Estimates, from a fitted model

Columns: ML-estimated band-gap energy [electron-volts]; ML-estimated thermal conductivity [W/m·K]; ML-estimated Debye temperature θ_D [K]
Hg$_{0.9}$Bi$_{0.1}$Cr$_{2}$S$_{4}$ (mercury bismuth chromium sulfide) = 1.29 2.2 240
Cs$_{0.83}$Fe$_{1.72}$Te$_{0.02}$Se$_{1.98}$ = 0.72 1.1 170
AsH$_{3}$ (arsenic trihydride) = 5.30 5.4 180
Ag6PSe3I21 = 1.47 0.38 110
ordered TlPdI$_{0.5}$Br$_{2.5}$ = 1.49 0.52 110
Tl$_{4}$C$_{12}$S$_{4}$Cl$_{2}$O$_{2}$F$_{2}$ = 2.63 1.0 170
Ga0.71Cu0.735Ge0.285Se0.5S1.5 (I-42d) = 2.00 1.9 310
AgY$_{3}$SiSe$_{7}$ (No. 173) = 2.10 0.8 240
Ge$_{0.77}$Pd$_{0.23}$O = 2.24 3.2 320
SnSe$_{0.98}$I$_{0.02}$ = 0.91 1.4 190
Mn$_{0.98}$Fe$_{0.02}$TiO$_{3}$ (manganese iron titanium oxide) = 2.40 4.1 550
Co$_{5}$Li$_{2}$Si$_{4}$O$_{14}$ (No. 2) = 3.82 3.1 540
Mn$_{3}$Sb$_{2}$O$_{6}$ (No. 2) = 2.75 2.5 300
GaAs$_{4}$Se$_{8}$ = 1.51 0.9 180
ZrTl$_{2}$Se$_{3}$ (zirconium thallium selenide) = 0.77 0.62 160
Pr$_{3}$WO$_{6}$Cl$_{2.94}$N$_{0.06}$ (No. 176) = 3.48 1.4 330
BeGeP$_{2}$ = 1.83 56 550
Ge$_{0.04}$Si$_{0.96}$As = 1.46 15 280
AgTaS$_{2}$O$_{7}$ = 3.62 1.5 310
Tl2ZnSiTe4 (I-4) = 1.04 0.51 140
In$_{2}$Se$_{0.4}$Te$_{2.6}$ = 1.05 0.9 160
Cd0.6042Zn0.4028Te0.945Sb0.049 = 1.67 1.9 180
HgBaSiSe$_{4}$ = 2.71 0.53 170
BaRu2O5 = 0.36 3.5 340